Estimates from a network trained on simulations for materials that may not exist:

compound & space group & theory & remark & result \\
\hline
RbSr3NbO6 & Cmmm, no. 65 & ML-r2SCAN & - & bulk modulus B0 87 GPa \\
Au(001) deposited on KBr(110) & - & ML-r2SCAN+rVV10 with HSE06 band edges & - & φBn 2.85 eV \\
Ta2TiN3 (0001) surface & P-3m1, no. 164 & ML-r2SCAN & - & electron work function 4.54 eV \\
PdTe2(0001)/ZnSiN2(010) contact & - & ML-r2SCAN+rVV10 with HSE06 band edges & this method failed a lab check & φBn 2.67 eV \\